Machine-learning estimates for materials that may not exist

We ran ML-r2SCAN+rVV10 shifted to the HSE06 gap on C32H28Br2CuN4O2 (P-1) and found that its onset of direct absorption at 1 per μm is 3.24 eV.